Formula	Space group	System	Method	Remark	Transition level above valence band (+1/0) [eV]
C13H9NO2	R-3m	Nb on H's site	ML-HSE	further charges may be stable	1.78
Al2Te2S	R-3m	interstitial Te (Te_i)	ML-r²SCAN+rVV10 with HSE06 band edges	further charges may be stable	0.64
Y3LuO6	Ia-3	Cl atom occupying an O lattice site (Cl_O)	ML-HSE	further charges may be stable	4.81
Li3BN2	P21/c	O atom occupying a N lattice site (O_N)	ML-r²SCAN with HSE06 band edges	further charges may be stable	3.38
HgZn2Se3	Cc	Nd atom occupying a Hg lattice site (Nd_Hg)	ML-HSE	further charges may be stable; 4f levels left out	1.43
rhombohedral ErOF	-	Cl atom occupying an O lattice site (Cl_O)	ML-r²SCAN with HSE06 band edges	further charges may be stable; 4f levels left out	5.78
Ca5Sc6SnO16	R-3	interstitial O (O_i)	ML-HSE	further charges may be stable	0.69
Y3CuO6	P-1	H interstitial (H_i)	ML-HSE	further charges may be stable	1.08
IrP2	P21/c	Si atom occupying a P lattice site (Si_P)	ML-HSE	further charges may be stable	0.05
NiLaO2	R-3m	interstitial O (O_i)	ML-r²SCAN with HSE06 band edges	further charges may be stable	0.70
In2Te3	I41md	F on Te's site	ML-HSE	further charges may be stable	1.05
Ba2ScAlS5	Cmc21	Ba vacancy defect (Vac_Ba)	ML-r²SCAN with HSE06 band edges	further charges may be stable	0.54
Ca2MgGe3N6	P-3m1	N vacancy	ML-HSE	further charges may be stable	2.84
ScTaO4	Pbcn	W atom occupying a Ta lattice site (W_Ta)	ML-HSE	further charges may be stable	3.75
Sn5O8	P21/c	O vacancy	ML-r²SCAN with HSE06 band edges	further charges may be stable	0.80
RbPuTe4	P4/nbm	interstitial H	ML-r²SCAN+rVV10 with HSE06 band edges	further charges may be stable	0.27
Ag2GeO3	P212121	Sb atom occupying a Ge lattice site (Sb_Ge)	ML-r²SCAN with HSE06 band edges	further charges may be stable	1.13
Ba2CrN3	P-1	N vacancy defect (Vac_N)	ML-r²SCAN with HSE06 band edges	further charges may be stable	1.12
SrLa4P8	C2/m	C atom occupying a P lattice site (C_P)	ML-DD-RSH-CAM	further charges may be stable	0.52
BeGaTiN3	Cc	C atom occupying a N lattice site (C_N)	ML-HSE	further charges may be stable	0.46
AcCl3	P63/m	Ni atom occupying a Cl lattice site (Ni_Cl)	ML-HSE	further charges may be stable	3.02
Zn3WO6	C2/c	O vacancy	ML-r²SCAN with HSE06 band edges	further charges may be stable	3.29
InAlN2	Pmc21	Sn atom occupying an In lattice site (Sn_In)	ML-r²SCAN with HSE06 band edges	further charges may be stable	2.48
ScS3	P21/m	Si atom occupying a S lattice site (Si_S)	ML-r²SCAN+rVV10 with HSE06 band edges	further charges may be stable	0.81
HfO2	P-3m1	O vacancy defect (Vac_O)	ML-DD-RSH-CAM	further charges may be stable	5.16
Cu10Te4S13	Cm	Co atom occupying a Te lattice site (Co_Te)	ML-HSE	further charges may be stable	0.09
Li2Pt(BrO3)6	P3	Mg atom occupying a Li lattice site (Mg_Li)	ML-r²SCAN with HSE06 band edges	further charges may be stable	2.32
Cs3Ag3As2	R-3m	Ca atom occupying an Ag lattice site (Ca_Ag)	ML-HSE	further charges may be stable	1.54
ScGa2N3	Cmce	N vacancy defect (Vac_N)	ML-HSE	further charges may be stable	2.60
AlAs	F-43m	O atom occupying an As lattice site (O_As)	ML-HSE	further charges may be stable	0.90
IrOCl	Pmmn	interstitial Cl	ML-HSE	further charges may be stable	0.49
Sr5Sn2Te2	Cmce	Sb atom occupying a Sr lattice site (Sb_Sr)	ML-r²SCAN+rVV10 with HSE06 band edges	further charges may be stable	0.53